Task: estimate the ML-r²SCAN result for the (0001) surface of CaLi4P2 in R-3m, #166.
Answer: VBM depth below vacuum 3.20 eV

Task: estimate the ML-r²SCANh result for La16Sc15SbO48 in R3.
Answer: estimated band gap 3.89 eV

Task: estimate the ML-HSE06 with spin–orbit coupling result for the SiGe (Ge fraction 0.90625)–GaPSb (Sb fraction 0.4375) heterointerface, (001) orientation, at the in-plane lattice constant of Si0.25Ge0.75 (remark: this method failed a lab check).
Answer: VBO (Si0.09375Ge0.90625 − GaP0.5625Sb0.4375) 0.16 eV

Task: estimate the ML-PBEsol with spin–orbit coupling result for PtY2 in Pnma, #62.
Answer: room-temperature resistivity 120 μΩ-cm